| Crystal | Symmetry | Case | Theory | Result |
|---|---|---|---|---|
| tetragonal Cd8In2Se5S6 | P4122, tetragonal | - | ML-r²SCAN | largest harvesting figure 0.23 GPa |
| GdIn2Bi2 | P-3m1 | - | ML-r2SCAN+rVV10 | absorption of a small sphere in water (700 to 1350 nm) 4.22 μm²/μm³ |
| hexagonal Ca2ZnSn3 | P63/mmc, hexagonal | - | ML-r²SCAN | interband ε2 (0.75 eV) 3.37 |
| orthorhombic Y4SrIn8 | Pmm2, orthorhombic | - | ML-r²SCAN | interband ε2 (1 eV) 30.8 |
| monoclinic TeSO4 | Cc, monoclinic | Mn substituting for Te (MnTe) | ML-r2SCAN, against HSE06's band edges | defect's deepest level, from the nearer band edge 1.75 eV |
| monoclinic Cs2BiScBr6 | P21/c, monoclinic | - | ML-r2SCAN+SOC | valence spin splitting 0.00 meV |
| orthorhombic FeZr23Rh12 | Pmm2, orthorhombic | - | ML-r²SCAN | largest atomic moment 1.77 μB |
| In0.875Al0.125As/In0.5Al0.5As0.6875Sb0.3125 heterojunction, strained to InP (001) | - | - | ML-HSE06+SOC | estimated second layer's gap 1.08 eV |